compound; symmetry; system; theory; remark; result
BiMg2Ag; Fm-3m; (110) surface; ML-r2SCAN meta-GGA; -; surface energy γ 0.36 J m-2
SrSn3F12; P21; (001) surface; ML-r2SCAN meta-GGA; -; E_vac − E_VBM 7.63 eV
Ni2Te8P3RuAu5; Amm2; (001) surface; ML-r²SCAN+rVV10; -; surface energy γ 0.36 J m-2
Ba(NO₃)₂·6H₂O; P2₁/c, no. 14; -; ML-r²SCAN+rVV10; -; hole effective mass mp* 33 m_0
Dy2Ga2Pb; P4/mbm; -; ML-r2SCAN meta-GGA; -; ρ(300 K) 42.3 micro-ohm cm
NbAl₃/c-BN(110) Schottky contact; -; -; ML-r²SCAN with HSE06 band edges; this method failed a lab check; Schottky barrier height for electrons 2.86 eV
a-S₇₅As₁₆Ge₆Ga₃; -; -; ML-r²SCAN+D3; a learned potential made the glass; form. energy -0.08 eV/atom
amorphous Ba0.8Hf0.2O1.2 on GaN; -; -; ML-r²SCAN with hybrid band edges; "a learned potential made the glass; this method failed a lab check"; conduction-band offset ΔEc (Ba₀.₈Hf₀.₂O₁.₂ relative to GaN) 1.17 eV